# Approximate values from a learned model for real and hypothetical materials (not calculations)

## AgZn2AlSe3S (Cm)
ML-r2SCAN+rVV10 results
VB1–VB2 splitting: 0.149 eV

## Cs$_{4}$PbBr$_{6}$ (R$\bar{3}$c, no. 167)
ML-r2SCAN+rVV10 results
VB1–VB2 splitting: 0.000 eV